Learned estimates of DFT results for possibly hypothetical materials (not calculations).

Calculations on C12H17N4O6P (Pmn21, #31) with ML-r²SCAN+rVV10 yield an incompressibility of 16.8 GPa. Calculations on Ba7Th(SmO3)6 (R-3, #148) with ML-r2SCAN yield an incompressibility of 99 GPa. Calculations on Y3Mg2Cu3 (Cmcm, #63) with ML-r2SCAN yield an incompressibility of 60 GPa. With ML-r2SCAN, we obtain for Ca9Zn8Co3Cu16 (R-3m, #166) an incompressibility of 72 GPa. Calculations on Lu3Sc6B4C2 (P-3m1, #164) with ML-r2SCAN yield an incompressibility of 87 GPa. Calculations on TiPo7O16 (C2, #5) with ML-r2SCAN yield an incompressibility of 62 GPa. With ML-r2SCAN, we obtain for Cd2ZnSnF8 (Cmmm, #65) an incompressibility of 83 GPa. With ML-PBEsol, we obtain for Rb2SiSe3 (C2/m, #12) an incompressibility of 15.4 GPa. With ML-r²SCAN+rVV10, we obtain for Y5GeBi4 (I4/m) an incompressibility of 61 GPa. With ML-r2SCAN, we obtain for CeCr2Zn20 (Fd-3m) an incompressibility of 92 GPa. With ML-PBEsol, we obtain for LaPdAl (Amm2, #38) an incompressibility of 87 GPa. With ML-r2SCAN, we obtain for Yb3Sc3N2O4F20 (P-1, #2) an incompressibility of 50.4 GPa. With ML-r²SCAN+rVV10, we obtain for Pd2Rh4S11 (P-3m1, #164) an incompressibility of 94 GPa. With ML-r²SCAN+rVV10, we obtain for Pu4Zr2Pt3S18 (C2/m, #12) an incompressibility of 42.9 GPa. Calculations on AgAuGaAlTe4 (I-4) with ML-r²SCAN+rVV10 yield an incompressibility of 53 GPa. With ML-PBEsol, we obtain for CaPtAuGe2 (P4/nmm, #129) an incompressibility of 107 GPa. With ML-r²SCAN+rVV10, we obtain for HfBi4Se5S10 (P2/m, #10) an incompressibility of 31.5 GPa. With ML-r2SCAN, we obtain for Sr3CuGa3Ge2 (P-62m, #189) an incompressibility of 49.9 GPa. With ML-r2SCAN, we obtain for YMg6Ag2 (P4/mmm) an incompressibility of 51.0 GPa. With ML-PBEsol, we obtain for Sc4Bi6O15 (P3m1, #156) an incompressibility of 91 GPa. With ML-r2SCAN, we obtain for TlBi4In7S18 (Pm, #6) an incompressibility of 36.1 GPa. With ML-r²SCAN+U, we obtain for Tl2Mn(RuO4)2·6H2O (P21/c, #14) an incompressibility of 31.5 GPa. Calculations on LaAu2Hf9 (I41/amd, #141) with ML-r2SCAN yield an incompressibility of 107 GPa. With ML-r2SCAN, we obtain for Ba2CoSbO6 (P63/mmc) an incompressibility of 123 GPa.